MgZr8Pd3(PO4)8 in P1 was studied in ML-r2SCAN+U, where its formation enthalpy equals -2.8 eV/atom. AsTa16S24 in P-1 was studied in ML-DFT-r2SCAN, where its formation enthalpy equals -1.2 eV/atom.